Estimated by a model fitted to DFT

At the surrogate HSE06 level, a Zn_In substitution beside barium on the gallium site in In0.5Ga0.5As, with In and Ga in alternate (001) planes (the real alloy is mostly random) shows a binding energy for Ba_Ga(+1) + Zn_In(-1) → Ba_Ga–Zn_In(0) of 0.61 eV.
According to ML-estimated HSE06, the nearest-neighbour pair of the B_Y substitutional defect and one Be atom in place of a host Y atom in cubic Y2O3 (Ia-3) (remark: shallow levels aren't counted) has a +2/+1 thermodynamic level below the CBM of 4.87 eV.
At the estimated HSE06 level, the 1NN complex of the C interstitial with a single N atom replacing O in Cu2O (Pn-3m) shows a neutral binding energy of 1.78 eV.
According to estimated r2SCAN, Ba hopping via vacancies in SiC (P63mc) (4H, on Si's site, paired with a vacancy of Si, charge +2) has an activation energy for migration of 5.16 eV.
At the ML-predicted HSE06 level, La substituting for Zr and substitutional Na on the Zr site on neighbouring sites in HfZrO4 (Pc) (an ordered alloy) shows a reaction energy gain for La_Zr(-1) + Na_Zr(0) → La_Zr–Na_Zr(-1) of 0.59 eV.
According to estimated HSE06, the Ga-on-O substitution and a single Ni interstitial side by side in α-Al2O3 (R-3c) (remark: shallow levels aren't counted) has a +7/+5 level, VBM-referenced of 0.97 eV.
According to ML-estimated HSE06, Ni on Zn's site next to interstitial C in wurtzite ZnO (remark: shallow levels aren't counted) has a +1/0 thermodynamic level (from VBM) of 1.78 eV.
At the ML-HSE06 level, a Li atom at an interstitial site beside substitutional Be on the Mo sublattice in bulk 2H-MoS2 shows a binding energy (positive if they attract) (between neutral defects) of 1.97 eV.